Predictions of a model fitted to DFT for materials that may not exist (not first-principles results):

1. h-BN monolayer contacted by TaS2: ML-r2SCAN+rVV10 ideal work of separation (unrelaxed) 0.3 J m-2
2. Co2VZr (P4/mmm), (311) facet: ML-r²SCAN workfunction 3.8 eV
3. amorphous SiO2/HfO2 with a mixed-oxide dipole layer (50% Sc, 50% Zr): ML-r²SCAN (remark: a learned potential made the glass; this method failed a lab check; the HfO2 is largely crystalline) ΔVt -0.09 V
4. AlBa2InO5 (P6_3/mmc): ML-r²SCAN optical dielectric constant calculated with r2SCAN 3.6
5. Ag5Ga2In2 (C2/m): ML-r²SCAN estimated band gap 0.0 eV
6. Ca5HfO22Ta6 (Pnma), O-site N: ML-DD-RSH-CAM (remark: further charges may be stable) (-1/0) thermodynamic transition level above the valence band edge 2.7 eV
7. As2BaMn2 (P-3m1), (0001) facet, from the bulk band edges: ML-r²SCAN ionisation energy 2.5 eV
8. AgCuPdPt (R3m): ML-r²SCAN free-carrier plasma frequency 6.5 eV